According to ML-r2SCAN and r2SCAN+rVV10, LiBSe2 (P-1) has an ωLO,max of 793 cm^-1.
At the ML-DFT (r2SCAN) level, ZnGeF4 (I-4, tetragonal) shows a conduction-band effective mass along c of 1.03 m₀.